Estimated by a model fitted to DFT

compound & theory & remark & ideal work of separation [J/m^2] \\
\hline
Im-3m K(110) on P4/nmm BiOBr(001) & ML-r2SCAN+rVV10 & this method failed a lab check: work of separation & 0.6 \\